Neural-network predictions for known or invented materials (not first-principles results):

Calculations on the ML tungsten disulfide/a-Tb0.8B0.2O1.5 interface with ML-r2SCAN with hybrid band edges (remark: a learned potential made the glass; this method failed a lab check; 4f levels left out) yield an electron barrier of 3.11 eV.
Calculations on the gallium nitride/a-Zr0.6Ge0.4O2 interface with ML-r2SCAN with hybrid band edges (remark: a learned potential made the glass; this method failed a lab check) yield an electron barrier of 1.58 eV.
With ML-r2SCAN with hybrid band edges, we obtain for the ML molybdenum disulfide/a-Sc2Ti2O7 interface (remark: a learned potential made the glass; this method failed a lab check) an electron barrier of 1.30 eV.
Calculations on the 4H-SiC/a-Al0.8Nb0.2O1.7 interface with ML-r2SCAN with hybrid band edges (remark: a learned potential made the glass; this method failed a lab check) yield an electron barrier of 0.44 eV.
With ML-r2SCAN with hybrid band edges, we obtain for amorphous Hf0.9La0.1O1.95 on GaAs (remark: a learned potential made the glass; this method failed a lab check) an electron barrier of 2.08 eV.
Calculations on the 4H-SiC/a-La0.7Lu0.3O0.91N0.39 interface with ML-r2SCAN with hybrid band edges (remark: a learned potential made the glass; this method failed a lab check) yield an electron barrier of -0.35 eV.
Calculations on amorphous Al0.8Zr0.2O1.6 on monolayer MoTe2 with ML-r2SCAN with hybrid band edges (remark: a learned potential made the glass; this method failed a lab check) yield an electron barrier of 1.65 eV.
With ML-r2SCAN with hybrid band edges, we obtain for the 4H-SiC/a-Si0.8Ba0.2O1.8 interface (remark: a learned potential made the glass; this method failed a lab check) an electron barrier of 2.33 eV.
Calculations on the gallium nitride/a-Zn0.6Zr0.4O1.4 interface with ML-r2SCAN with hybrid band edges (remark: a learned potential made the glass; this method failed a lab check) yield an electron barrier of 0.65 eV.
Calculations on the germanium/a-Sc0.8Ti0.2O1.6 interface with ML-r2SCAN with hybrid band edges (remark: a learned potential made the glass; this method failed a lab check) yield an electron barrier of 2.19 eV.
With ML-r2SCAN with hybrid band edges, we obtain for amorphous LuPO4 on monolayer WS2 (remark: a learned potential made the glass; this method failed a lab check) an electron barrier of 2.83 eV.
With ML-r2SCAN with hybrid band edges, we obtain for the gallium nitride/a-Sr0.6Ta0.4O1.6 interface (remark: a learned potential made the glass; this method failed a lab check) an electron barrier of 1.82 eV.
With ML-r2SCAN with hybrid band edges, we obtain for the AlGaAs2/a-Ti0.7Mg0.3O1.7 interface (remark: a learned potential made the glass; this method failed a lab check) an electron barrier of 0.15 eV.
Calculations on the gallium nitride/a-Ge0.8Bi0.2O1.63N0.18 interface with ML-r2SCAN with hybrid band edges (remark: a learned potential made the glass; this method failed a lab check) yield an electron barrier of 0.95 eV.
Calculations on the gallium nitride/a-Si0.7Sc0.3O1.35N0.34 interface with ML-r2SCAN with hybrid band edges (remark: a learned potential made the glass; this method failed a lab check) yield an electron barrier of 2.95 eV.
Calculations on the Ga2AsSb/a-Ga2Zn2O5 interface with ML-r2SCAN with hybrid band edges (remark: a learned potential made the glass; this method failed a lab check) yield an electron barrier of 0.18 eV.
With ML-r2SCAN with hybrid band edges, we obtain for amorphous Ti0.7Hf0.3O2 on InGaAs2 (remark: a learned potential made the glass; this method failed a lab check) an electron barrier of 1.66 eV.
With ML-r2SCAN with hybrid band edges, we obtain for the gallium nitride/a-Zr0.9P0.1O2.05 interface (remark: a learned potential made the glass; this method failed a lab check) an electron barrier of 1.60 eV.
Calculations on the gallium arsenide/a-Al0.8Hf0.2O1.6 interface with ML-r2SCAN with hybrid band edges (remark: a learned potential made the glass; this method failed a lab check) yield an electron barrier of 2.34 eV.
Calculations on the gallium nitride/a-In0.6Sc0.4O1.5 interface with ML-r2SCAN with hybrid band edges (remark: a learned potential made the glass; this method failed a lab check) yield an electron barrier of -0.66 eV.
Calculations on the gallium nitride/a-Tm0.8Sc0.2O0.91N0.39 interface with ML-r2SCAN with hybrid band edges (remark: a learned potential made the glass; this method failed a lab check; 4f levels left out) yield an electron barrier of 0.99 eV.
Calculations on the 4H-SiC/a-Be0.9Si0.1O1.1 interface with ML-r2SCAN with hybrid band edges (remark: a learned potential made the glass; this method failed a lab check) yield an electron barrier of 2.18 eV.
Calculations on the ML molybdenum disulfide/a-SiZnO3 interface with ML-r2SCAN with hybrid band edges (remark: a learned potential made the glass; this method failed a lab check) yield an electron barrier of 1.71 eV.
With ML-r2SCAN with hybrid band edges, we obtain for the AlGaAs2/a-Zr0.7Si0.3O2 interface (remark: a learned potential made the glass; this method failed a lab check) an electron barrier of 1.18 eV.